Surrogate-model predictions for materials that may not exist (not simulated directly).

[ML-r2SCAN] KBiP2S6 (space group P2_13) (remark: without LO-TO splitting): highest-frequency Γ mode without LO–TO splitting = 604 cm^-1
[ML-r²SCAN+rVV10] PuBr3·6H2O (space group P2/c) (remark: without LO-TO splitting): highest-frequency Γ mode without LO–TO splitting = 3775 cm^-1
[ML-r²SCANh] ordered MgSnAs1.5P0.5 (space group C2) (remark: without LO-TO splitting): highest-frequency Γ mode without LO–TO splitting = 340 cm^-1
[ML-r2SCAN] NaPdF3 (space group P21/m) (remark: without LO-TO splitting): highest-frequency Γ mode without LO–TO splitting = 525 cm^-1